Within ML-r2SCAN+rVV10, a (10-10) slab of trigonal LiLa3Y3Al3Te2O12 (P3, trigonal) is found to have an E_surf of 1.29 J/m2.
A (0 0 1) slab of tetragonal IrPd (P4/nmm, tetragonal) was studied in an ML model of the study of adsorption in HSE06+D4 (starting from r2SCAN+rVV10's structures), where its HSE06+D4 adsorption energy of sulfur equals -1.80 eV.